ML-r²SCAN with spin–orbit coupling predicts that Rb2LaScO4 (P2/m, no. 10) has a spin-splitting parameter α of the conduction band of 0.0000 eV Å.
ML-r²SCAN with spin–orbit coupling gives TlAsF4 (C2/c, no. 15) a spin-splitting parameter α of the conduction band of 0.0000 eV Å.
ML-r²SCAN with spin–orbit coupling predicts that ordered Rb1.5Na1.5Y2InSe3S3 (C2/m, no. 12) has a spin-splitting parameter α of the conduction band of 0.0000 eV Å.
ML-r²SCAN with spin–orbit coupling predicts that Na2PdTe3O12 (R-3m, no. 166) has a spin-splitting parameter α of the conduction band of 0.0000 eV Å.
ML-r²SCAN with spin–orbit coupling predicts that ordered ZnSnAs0.5P1.5 (C2, no. 5) has a spin-splitting parameter α of the conduction band of 0.2891 eV Å.
ML-r²SCAN with spin–orbit coupling gives N10H7F3O3 (P-1) a spin-splitting parameter α of the conduction band of 0.0000 eV Å.
ML-r²SCAN with spin–orbit coupling gives TlH6N3O2F4 (C2/m) a spin-splitting parameter α of the conduction band of 0.0000 eV Å.
ML-r²SCAN with spin–orbit coupling predicts that Sr2Ag2S3 (C2/m, no. 12) has a spin-splitting parameter α of the conduction band of 0.0000 eV Å.
ML-r²SCAN with spin–orbit coupling predicts that HgGa2Br2Cl6 (P-3, no. 147) has a spin-splitting parameter α of the conduction band of 0.0000 eV Å.
ML-r²SCAN with spin–orbit coupling gives KTl2I3 (I4/mmm) a spin-splitting parameter α of the conduction band of 0.0000 eV Å.
ML-r²SCAN with spin–orbit coupling predicts that In2GeTe4 (P-3m1) has a spin-splitting parameter α of the conduction band of 0.0000 eV Å.
ML-r²SCAN with spin–orbit coupling predicts that Cs4K4Zn2CoO8 (P-1, no. 2) has a spin-splitting parameter α of the conduction band of 0.0000 eV Å.
ML-r²SCAN with spin–orbit coupling predicts that SiSr5Se6 (C2/m, no. 12) has a spin-splitting parameter α of the conduction band of 0.0000 eV Å.
ML-r²SCAN with spin–orbit coupling gives Cd2BaSe2S (Cc, no. 9) a spin-splitting parameter α of the conduction band of 0.0768 eV Å.
ML-r²SCAN with spin–orbit coupling gives Ba2Re6Te11 (R-3c, no. 167) a spin-splitting parameter α of the conduction band of 0.0000 eV Å.
ML-r²SCAN with spin–orbit coupling gives Hf2ZrSiO8 (I-42m, no. 121) a spin-splitting parameter α of the conduction band of 0.1116 eV Å.